Crystal; Symmetry; System; Theory; Remark; Result
Sn4Ag3In4Hf5Ba; Pbam, no. 55; (010) facet; ML-r²SCAN; -; surface energy 0.75 J/m2
AuHgGdLa4O10; P-1, no. 2; -; ML-r²SCAN; -; electronic permittivity 4.77
Rh5Te3; C2; -; ML-r²SCAN+rVV10; -; formation energy -0.25 eV/atom
P-3m1 SrZn2As2(10-11) on Fm-3m Rh(111); -; -; ML-r²SCAN+rVV10; this method failed a lab check; work of separation 2.11 J/m²